Rough figures, taken from calculations and perturbed at random.

The electron barrier from AlSb into Al$_{0.5625}$Ga$_{0.4375}$Sb for AlSb/Al0.5625Ga0.4375Sb on InAs(001), according to approximate HSE06 + spin-orbit coupling, is about -0.3 eV.
Entry for N on P's site next to a vacancy of In in zinc-blende InP (F-43m) (remark: N_P–v_In can rearrange into a lower defect): approximate HSE06 metastable (−1/−2) double acceptor level above the valence band = about 1.1 eV.
The approximate dielectric-dependent hybrid + spin-orbit coupling number for the hole barrier from Sr$_{0.5}$Pb$_{0.5}$ZrO$_{3}$ into Sr$_{0.5}$Pb$_{0.5}$Zr$_{0.5}$Ti$_{0.5}$O$_{3}$ of Sr0.5Pb0.5ZrO3/Sr0.5Pb0.5Zr0.5Ti0.5O3 on BaSnO3(001) is about -0.1 eV.
Approximate HSE06 + spin-orbit coupling puts the electron barrier from Al$_{0.8125}$Ga$_{0.1875}$As$_{0.625}$Sb$_{0.375}$ into Al$_{0.6875}$Ga$_{0.3125}$As$_{0.5}$P$_{0.0625}$Sb$_{0.4375}$ for the Al$_{0.8125}$Ga$_{0.1875}$As$_{0.625}$Sb$_{0.375}$/Al$_{0.6875}$Ga$_{0.3125}$As$_{0.5}$P$_{0.0625}$Sb$_{0.4375}$ heterojunction grown on InP(001) at about -0.1 eV.
The approximate HSE06 functional places the association energy (neutral pair from neutral constituents, energy released on pairing) for Cd on Ga's site next to Sn on Ga's site in wurtzite GaN (P63mc) at about 2.69 eV.
As for the N$_\text{Si}$-Te$_\text{Si}$ associate in diamond cubic elemental silicon, the association energy (neutral pair from neutral constituents, energy released on pairing) with approximate HSE06 comes out at about 2.4 eV.
For cubic ZnS(110) on a tetragonal BaMoO$_{4}$(001) substrate, we find the approximate r²SCAN+rVV10 with HSE06 band edges hole barrier from ZnS into BaMoO$_{4}$ to be about 2.64 eV.
In the approximate r2SCAN description of the Cl$_\text{Te}$-P$_\text{Te}$ associate in sphalerite zinc telluride, the lowest calculated energy vs. the NN pair (charge 0, separation 6.11 Å) is about 0.17 eV.
[approximate HSE06] The migration barrier E$_{m}$ in the [0 0 1] direction for bromine diffusing interstitially in zircon-type ZrSiO$_{4}$ (I4$_{1}$/amd, q=+1) is 0.38 eV.
System: the F$_\text{O}$-Y$_\text{Zr}$ associate in baddeleyite (zirconium(IV) oxide); functional: approximate r2SCAN; lowest calculated energy vs. the NN pair (charge 0, separation 5.02 Å): about 0.37 eV.
The short answer is that the approximate PBE0 (0/−2) transition level above the valence band for the B$_\text{Si}$-Cu$_\text{i}$ associate in quartz (silicon(IV) oxide) (P3$_{2}$21) (remark: the host may rearrange around B_Si–Cu_i(-2)) is 6.6 eV.
The predicted association energy (neutral pair from neutral constituents, energy released on pairing) for the La$_\text{Sr}$-La$_\text{Sr}$ associate in antiferrodistortive strontium titanium trioxide (remark: sensitive to the host's soft mode; the perfect host can distort, which the reference lacks), using approximate HSE06, is about 0.30 eV.
